Machine-learning estimates, not calculations

## I4/mcm Pt3Ge(101) on P63/mmc Hf(10-11)
ML-estimated r2SCAN+rVV10 results
separation work: 5 J m⁻²

## AuZn(100) (Pm$\bar{3}$m) with a K(111) (Im$\bar{3}$m) overlayer
ML-estimated r2SCAN+rVV10 results
separation work: 1.3 J m⁻²

## Fm-3m CsF(110) on P41212 TeO2(110)
ML-estimated r2SCAN+rVV10 results
separation work: 0.5 J m⁻²

## Au(110) (Fm$\bar{3}$m) with a Zr(0001) (P6$_{3}$/mmc) overlayer
ML-estimated r2SCAN+rVV10 results
separation work: 4 J m⁻²

## Pbcn AlTaO4(010) on F-43m SiC(110)
ML-estimated r2SCAN+rVV10 results
separation work: 1.8 J m⁻²

## InS(100) (Pnnm) with a Cu$_{3}$NbSe$_{4}$(110) (P$\bar{4}$3m) overlayer
ML-estimated r2SCAN+rVV10 results
separation work: 0.4 J m⁻²

## Te$_{2}$O$_{5}$(100) (P2$_{1}$) with a GaN(110) (F$\bar{4}$3m) overlayer
ML-estimated r2SCAN+rVV10 results
separation work: 1.7 J m⁻²

## TlInS$_{2}$(0001) (P6$_{3}$/mmc) with a MnAs(10$\bar{1}$0) (P6$_{3}$/mmc) overlayer
ML-estimated r2SCAN+rVV10 results
remark: this method failed a lab check: work of separation
separation work: 0.4 J m⁻²

## MoTe$_{2}$(0001) (P6$_{3}$/mmc) with a HfO$_{2}$(100) (Pca2$_{1}$) overlayer
ML-estimated r2SCAN+rVV10 results
separation work: 0.3 J m⁻²

## PtCoO$_{2}$(0001) (R$\bar{3}$m) with a RuO$_{2}$(100) (P4$_{2}$/mnm) overlayer
ML-estimated r2SCAN+rVV10 results
separation work: 3.5 J m⁻²

## Co$_{2}$FeSi(110) (Fm$\bar{3}$m) with a ScAs(100) (Fm$\bar{3}$m) overlayer
ML-estimated r2SCAN+rVV10 results
separation work: 2.2 J m⁻²

## Pm-3m TmMg(100) on Pm-3m TbHg(111)
ML-estimated r2SCAN+rVV10 results
separation work: 2.3 J m⁻²

## ZrSi(010) (Cmcm) with a Ti$_{2}$AlN(0001) (P6$_{3}$/mmc) overlayer
ML-estimated r2SCAN+rVV10 results
separation work: 4.6 J m⁻²

## ScNi$_{2}$(100) (Fd$\bar{3}$m) with a Sn(101) (I4$_{1}$/amd) overlayer
ML-estimated r2SCAN+rVV10 results
separation work: 2.9 J m⁻²

## P63/mmc Tl(10-10) on Cmcm InI(001)
ML-estimated r2SCAN+rVV10 results
remark: this method failed a lab check: work of separation
separation work: 0.4 J m⁻²

## InSbS$_{3}$(001) (Pnma) with a TiGe$_{2}$(111) (Fddd) overlayer
ML-estimated r2SCAN+rVV10 results
remark: this method failed a lab check: work of separation
separation work: 0.5 J m⁻²